Approximate values from a learned model for known or invented materials (not calculations):

(1 0 0)-oriented Ag3TaSe2S2 surface (F-43m) by ML-r²SCAN → valence band maximum below the vacuum level 4.70 eV
(10-10)-oriented C3BAs3 surface (P63/m) by ML-r²SCAN → valence band maximum below the vacuum level 5.14 eV
(2 0 -1)-oriented AgCuZrTe3 surface (C2/m) by ML-r2SCAN+rVV10 → valence band maximum below the vacuum level 4.93 eV
La2SnO5 (Pnma), (210) surface by ML-r²SCAN → valence band maximum below the vacuum level 5.96 eV
RaSiF6 (F-43m), (210) surface by ML-r²SCAN → valence band maximum below the vacuum level 9.03 eV
(0 1 0)-oriented TlAlGeO4 surface (P21/c) by ML-r2SCAN+rVV10 → valence band maximum below the vacuum level 6.59 eV
(1 1 0)-oriented Sr2ZnN2 surface (I4/mmm) by ML-r²SCAN → valence band maximum below the vacuum level 3.25 eV
Zn3SbP (I41/acd), (112) surface by ML-r2SCAN+rVV10 → valence band maximum below the vacuum level 4.67 eV
(1 0 5)-oriented FrAuBr3 surface (I4/mmm) by ML-r2SCAN+rVV10 → valence band maximum below the vacuum level 6.08 eV
BaMgPt2O6 (C2/m), (10-1) surface by ML-r²SCAN → valence band maximum below the vacuum level 4.97 eV
(2 1 2)-oriented Dion–Jacobson RbPb2Nb3O10 surface by ML-r²SCAN → valence band maximum below the vacuum level 5.90 eV
Sr4Mg7ZnP8 (P-3m1), (10-11) surface by ML-r²SCAN → valence band maximum below the vacuum level 3.84 eV